Estimates, from a fitted model

For each compound: ML-estimated ionisation potential [eV]; ML-estimated band gap [eV]; ML-estimated linear thermal expansion coefficient [10⁻⁶/K]
Be2Ni3SeS4: 6.1, 0.89, 12
Cd6GaAs5: 5.1, 0.43, 12
Na3Cd9As4Sb3: 4.3, 0.35, 21